At the ML-r2SCAN+rVV10 level, La₃ThAg₂₄Te₁₉ (space group I4/mmm) shows a rms Fermi velocity of 3.66 ×10⁵ m/s.

According to ML-DFT (r2SCAN), Y2Mg2Al8Si3Ge3Pd2 (space group R3m) has a rms Fermi velocity of 6.68 ×10⁵ m/s.

At the ML-DFT (r2SCAN) level, LiCaGa₄ (space group P6̄m2) shows a rms Fermi velocity of 6.95 ×10⁵ m/s.

According to ML-DFT (r2SCAN), SrCa₂Pd₂ (space group Cmmm) has a rms Fermi velocity of 5.56 ×10⁵ m/s.

According to ML-DFT (r2SCAN), La2PtNi3 (space group I-42m) has a rms Fermi velocity of 2.99 ×10⁵ m/s.

According to ML-DFT (r2SCAN), Ca₄GeZn₃ (space group R3̄m) has a rms Fermi velocity of 6.62 ×10⁵ m/s.

According to ML-DFT (r2SCAN), Ga₂Au₂Si (space group C2/c) has a rms Fermi velocity of 8.4 ×10⁵ m/s.

According to ML-DFT (r2SCAN), VW₅Ir₆ (space group Immm) has a rms Fermi velocity of 6.91 ×10⁵ m/s.

At the ML-DFT (r2SCAN) level, YPd₆Ag₅ (space group Cmmm) shows a rms Fermi velocity of 7.57 ×10⁵ m/s.

At the ML-DFT (r2SCAN) level, La₂Sn₁₂P₇ (space group P6̄) shows a rms Fermi velocity of 3.41 ×10⁵ m/s.

According to ML-DFT (r2SCAN), Sr5GaSbRh2Au4 (space group R-3m) has a rms Fermi velocity of 3.96 ×10⁵ m/s.

At the ML-DFT (r2SCAN) level, Ni4PdN3 (space group P4mm) shows a rms Fermi velocity of 3.28 ×10⁵ m/s.

At the ML-DFT (r2SCAN) level, Sr6Si2Ni5Sn4 (space group P-3m1) shows a rms Fermi velocity of 4.13 ×10⁵ m/s.

According to ML-DFT (r2SCAN), Mg₃Al₂₂Rh₁₁Au₃ (space group P3m1) has a rms Fermi velocity of 6.12 ×10⁵ m/s.

At the ML-DFT (r2SCAN) level, V₄WIr₅ (space group P4/mmm) shows a rms Fermi velocity of 5.00 ×10⁵ m/s.

According to ML-DFT (r2SCAN), Ni3Pd4Cu (space group P4mm) has a rms Fermi velocity of 4.27 ×10⁵ m/s.